Sr(111) coating on lithium niobate-structured LiTaO3(10−10) by ML-r2SCAN+rVV10 (remark: this method failed a lab check) => work of separation 1.33 J/m²